Rough figures, taken from calculations and perturbed at random

rutile O$_2$Sn (#136), Sn-vacancy-assisted migration of Sn-site In, net charge -5 by approximate r2SCAN (remark: r2SCAN's barrier changed by -0.46 eV from the smaller supercell to the larger, so it may not be converged in the cell's size; The guest and the vacancy have formal charges of one sign, so they may repel, and be kept together only by the definition) => migration barrier in all three dimensions 2.46 eV